Rough figures, taken from calculations and perturbed at random

## rutile TiO2 (P42/mnm), Ga substituting for Ti
approximate HSE06 results
remark: sensitive to the host's soft mode
transition level below conduction band (+1/0): 3.03 eV

## Si2N2O (Cmc21), O in place of one N atom
approximate HSE06 results
distance of the +1/-1 level below the conduction band: 2.3 eV

## silicon, zinc substituting for silicon paired with an extra, interstitial hydrogen atom
approximate HSE06 results
remark: at or just beyond a band edge in HSE06
+1/0 level below the conduction band minimum: 0.92 eV

## cubic ZnTe, Al occupying one Zn site immediately neighbouring N substituting for Te
approximate HSE06 results
remark: at or just beyond a band edge in HSE06
transition level below conduction band (0/-1): 0.2 eV

## antiferrodistortive SrTiO3, vacancy of O next to interstitial H
approximate HSE06 results
remark: sensitive to the host's soft mode; the perfect host can distort, which the reference lacks; the atom fills the vacancy
depth of the +3/+1 level below the CBM: 0.96 eV

## 4H-SiC, P replacing a C atom beside a F_C substitution
approximate HSE06 results
+2/+1 thermodynamic level below the CBM: 0.45 eV

## α-Al2O3, zirconium on the aluminum site paired with zirconium substituting for aluminum
approximate HSE06 results
charge transition level (-1/-2) below the conduction band minimum: 0.61 eV

## bulk 2H-WS2, interstitial H beside Re substituting for W
approximate HSE06 results
charge transition level (+2/0) below the conduction band minimum: 1.5 eV

## monoclinic HfO2 (P21/c), fluorine at an oxygen site beside an aluminum atom occupying a hafnium site
approximate HSE06 results
+1/0 transition level relative to the CBM (downward): 5.15 eV

## bixbyite Y2O3, 1NN complex of the F-on-O substitution with a single O interstitial
approximate HSE06 results
remark: the host may rearrange around F_O–O_i(+1); F_O–O_i(-1) has rearranged away from the named sites
transition level below conduction band (+1/-1): 4.75 eV

## cubic GaP, N occupying one P site paired with a single Ga vacancy at nearest-neighbour distance
approximate HSE06 results
remark: N_P–v_Ga(+1) can rearrange into a lower defect; the host may rearrange around N_P–v_Ga(+1); N_P–v_Ga can rearrange into a lower defect; at or just beyond a band edge in HSE06
+1/0 transition level relative to the CBM (downward): 2.4 eV

## HfSiO4 (I41/amd), N on the O sublattice adjacent to the Ti-on-Hf substitution
approximate HSE06 results
CBM-referenced depth of ε(-2/-3): 0.44 eV

## Hf0.5Zr0.5O2 in hafnia's polar orthorhombic form, with Hf and Zr in alternate (001) planes, nearest-neighbor pair of tungsten on the hafnium site and magnesium replacing a hafnium atom
approximate HSE06 results
remark: the host may rearrange around Mg_Hf–W_Hf(+3); the host may rearrange around Mg_Hf–W_Hf(+2)
transition level below conduction band (+3/+2): 4.58 eV

## zinc-blende GaSb, V_Ga defect with the Zn_Ga substitutional defect as its nearest neighbour
approximate HSE06 results
ε(-3/-4) measured down from the conduction band edge: 0.29 eV

## alpha-quartz SiO2, Mg_Si-N_O pair
approximate HSE06 results
remark: Mg_Si–N_O(-3) may not be converged; Mg_Si–N_O can rearrange into a lower defect
transition level below conduction band (-2/-3): 2.47 eV

## hexagonal BN, substitutional aluminum on the boron sublattice next to a N_B substitution
approximate HSE06 results
remark: some electrons of Al_B–N_B(-2) may be the host's own; the host may rearrange around Al_B–N_B(-2)
transition level below conduction band (0/-2): 0.83 eV